Estimated by a model fitted to DFT

Task: estimate the ML-predicted r2SCAN+rVV10 result for PrHg (110)/Pd<sub>4</sub>Se (001).
Answer: interfacial work of separation 3.38 J m⁻²

Task: estimate the ML-predicted r2SCAN+rVV10 result for InGaO<sub>3</sub> (0001)/HoN (100).
Answer: interfacial work of separation 1.54 J m⁻²